Surrogate-model predictions

TaC (100)/MgB$_{4}$ (101) | ML-estimated r2SCAN+rVV10 (remark: this method failed a lab check: work of separation) | W$_{sep}$ 2.2 J m⁻²
PtTe$_{2}$ (0001)/MgBr$_{2}$ (0001) | ML-estimated r2SCAN+rVV10 (remark: this method failed a lab check: work of separation) | W$_{sep}$ 0.2 J m⁻²
Yb (111)/MgTe (10-10) | ML-estimated r2SCAN+rVV10 (remark: this method failed a lab check: work of separation) | W$_{sep}$ 0.87 J m⁻²
Ta-ended TaN (10−11) (tungsten carbide type)/TiN (001) interface | ML-estimated r2SCAN+rVV10 (remark: this method has passed no lab check, and failed one on pairs that react) | W$_{sep}$ 2.73 J m⁻²
Ru(0001) on SrMoO3(110) (cubic perovskite structure) | ML-estimated r2SCAN+rVV10 (remark: this method has passed no lab check, and failed one on pairs that react) | W$_{sep}$ 2.3 J m⁻²
SrHg (110)/TiSe (10-10) | ML-estimated r2SCAN+rVV10 | W$_{sep}$ 1.02 J m⁻²
CoSi (110)/NiMnSb (111) | ML-estimated r2SCAN+rVV10 | W$_{sep}$ 3.31 J m⁻²
LaNbO$_{4}$ (010)/RbO (011) | ML-estimated r2SCAN+rVV10 | W$_{sep}$ 0.39 J m⁻²
TiAl$_{3}$ (001)/Ba$_{2}$In$_{2}$O$_{5}$ (100) | ML-estimated r2SCAN+rVV10 (remark: this method failed a lab check: work of separation) | W$_{sep}$ 3.35 J m⁻²
VN (100)/Ge$_{2}$Sb$_{2}$Te$_{5}$ (0001) | ML-estimated r2SCAN+rVV10 (remark: this method failed a lab check: work of separation) | W$_{sep}$ 0.57 J m⁻²
P63/mcm Hf5Ge3(0001) on Pm-3m CoAl(110) | ML-estimated r2SCAN+rVV10 | W$_{sep}$ 3.29 J m⁻²
Fm-3m Rh(110) on Fm-3m ScS(100) | ML-estimated r2SCAN+rVV10 | W$_{sep}$ 2.9 J m⁻²
scheelite-structured CaMoO$_{4}$ (112)/Mg (0001) interface | ML-estimated r2SCAN+rVV10 (remark: this method failed a lab check: a work of adhesion's change between two substrates) | W$_{sep}$ 0.79 J m⁻²
Er$_{2}$O$_{2}$Se (0001)/SrUO$_{4}$ (01-12) | ML-estimated r2SCAN+rVV10 | W$_{sep}$ 1.77 J m⁻²
NiS (10-11)/Mo$_{3}$Si (100) | ML-estimated r2SCAN+rVV10 | W$_{sep}$ 3.42 J m⁻²
TiH$_{2}$ (112)/AlSb (110) | ML-estimated r2SCAN+rVV10 (remark: this method failed a lab check: work of separation) | W$_{sep}$ 1.27 J m⁻²
PtSi (101)/LiPd (10-10) | ML-estimated r2SCAN+rVV10 | W$_{sep}$ 3.31 J m⁻²
andalusite-structured Al$_{2}$SiO$_{5}$ (101)/CoAl (110) interface | ML-estimated r2SCAN+rVV10 (remark: this method failed a lab check: a work of adhesion's change between two substrates) | W$_{sep}$ 0.96 J m⁻²
Pt$_{3}$Ge$_{2}$ (001)/Bi$_{2}$OS$_{2}$ (001) | ML-estimated r2SCAN+rVV10 (remark: this method failed a lab check: work of separation) | W$_{sep}$ 0.46 J m⁻²
4H SiC (0001)A/MgB$_{7}$ (001) | ML-estimated r2SCAN+rVV10 | W$_{sep}$ 3.53 J m⁻²
c-BN (110)/Sr$_{3}$SiO (100) | ML-estimated r2SCAN+rVV10 | W$_{sep}$ 1.08 J m⁻²
Fm-3m LaS(100) on P4/nmm NdOCl(001) | ML-estimated r2SCAN+rVV10 (remark: this method failed a lab check: work of separation) | W$_{sep}$ 0.94 J m⁻²
Bi$_{2}$Ir$_{2}$O$_{7}$ (110)/BeSe (110) | ML-estimated r2SCAN+rVV10 (remark: this method failed a lab check: work of separation) | W$_{sep}$ 1.84 J m⁻²
Fd-3m Si(100) on Fm-3m CdF2(111) | ML-estimated r2SCAN+rVV10 | W$_{sep}$ 1.34 J m⁻²
Fm-3m YP(100) on Fm-3m Ir2P(100) | ML-estimated r2SCAN+rVV10 | W$_{sep}$ 4.04 J m⁻²
YAg (100)/Rb$_{2}$S$_{3}$ (010) | ML-estimated r2SCAN+rVV10 (remark: this method failed a lab check: work of separation) | W$_{sep}$ 3.26 J m⁻²
HfTe$_{2}$ (0001)/NiCl$_{2}$ (0001) | ML-estimated r2SCAN+rVV10 (remark: this method failed a lab check: work of separation) | W$_{sep}$ 0.23 J m⁻²
ZrN (100)/ZnSb$_{2}$O$_{6}$ (100) | ML-estimated r2SCAN+rVV10 (remark: this method failed a lab check: work of separation) | W$_{sep}$ 3.06 J m⁻²
Ag$_{3}$PO$_{4}$ (110)/SnF$_{3}$ (110) | ML-estimated r2SCAN+rVV10 | W$_{sep}$ 0.55 J m⁻²
Co$_{2}$AlSi$_{2}$ (11-20)/YGe (111) | ML-estimated r2SCAN+rVV10 | W$_{sep}$ 2.5 J m⁻²
P-62m Pd2Si(10-10) on Im-3m Ta(110) | ML-estimated r2SCAN+rVV10 | W$_{sep}$ 4.36 J m⁻²
P-3m1 PtSe2(0001) on C2/m Nb2Se(001) | ML-estimated r2SCAN+rVV10 | W$_{sep}$ 0.81 J m⁻²